Estimated by a model fitted to DFT

P-62m Pd2Si(0001) with a Pm-3m LaSn3(111) overlayer by ML-predicted r2SCAN+rVV10 => work of separation (WoS) 2.41 J m-2
P4/mmm MnIr(112) with a Fm-3m La(100) overlayer by ML-predicted r2SCAN+rVV10 => work of separation (WoS) 3.25 J m-2
Na(110) coating on scheelite-structured CaWO4(112) by ML-predicted r2SCAN+rVV10 (remark: this method failed a lab check: a work of adhesion's change between two substrates) => interfacial cleavage energy 0.65 J m-2
Pm-3m TiIr3(100) on F-43m YPtSb(110) by ML-predicted r2SCAN+rVV10 (remark: this method failed a lab check: work of separation) => work of separation (WoS) 3.42 J m-2